formula, symmetry, case, method, migration barrier [eV]
triclinic Mg3Ge2CO9, P1, "O diffusion via vacancies, ion charge: -2, path: the easiest", ML-r2SCAN on a learned potential's paths, 0.96